These calculated values have been blurred a little, so none is exact.

The table lists the approximate r2SCAN (VASP, unrelaxed, k points: 4, spin orbit: False) shift of the electron barrier for Sn substituting for Ge in plane 2 (site 4, 2 Ge and 2 Si neighbors) at the a-Ni₀.₅₀(Si,Ge)0.50/Si₀.₅Ge₀.₅ interface, sample 2 as -0.01 eV.
For the migration barrier (in all three dimensions) of migration of the W interstitial in ordered zinc-blende SiGe (charge state 0) (remark: At the highest saddle the closed shell isn't the lowest electronic state; If the spin changes on the way, to 2 unpaired electrons, the barrier in r2SCAN could be as low as 2.16 eV; If the spin changes on the way, to 2 unpaired electrons, the barrier in HSE06 could be as low as 2.18 eV; If the spin changes on the way, to 4 unpaired electrons, the barrier in r2SCAN in the smaller cell could be as low as 2.20 eV), approximate DFT-r2SCAN yields about 2.58 eV.
When N on O's site next to Y on Sn's site in α-SnO (P4/nmm) (remark: N_O–Y_Sn(0) has rearranged away from the named sites) is treated with approximate DFT-HSE06, the binding energy (positive if they attract) (between neutral defects) is 0.9 eV.
As for YIn3 on Ga2AsSb(001) (remark: this method failed its lab check), the hole barrier with approximate r2SCAN with HSE06 band edges comes out at 0.79 eV.
The short answer is that the approximate DFT-r2SCAN migration barrier (within the (0 0 1) plane) for migration of the Br interstitial in rhombohedral yttrium oxyfluoride (charge state -1) (remark: In r2SCAN a form with the displaced host atom further from the guest, or the host further rearranged, lies up to 0.3 eV below the lowest compact form) is about 1.1 eV.
Note that the approximate DFT-HSE06 transition level above valence band (+2/+1) for the complex formed by O at the C position and S at the C position in 4H-silicon carbide (P6₃mc, no. 186) is 2.99 eV.
With exchange and correlation described by approximate DFT-r2SCAN, the migration barrier (in all three dimensions) for migration of the In interstitial in bixbyite scandia (charge state +1) is 1.62 eV.
In the case of In substituting for Si in atomic plane 4 of the interface between amorphous Ni₀.₅₀(Si,Ge)0.50 and Si₀.₅Ge₀.₅ (site 2, coordinated by 2 Ge and 2 Si, sample 3), the shift of the electron barrier from approximate r2SCAN (VASP, relaxed, spin orbit: False) is 0.3 eV.
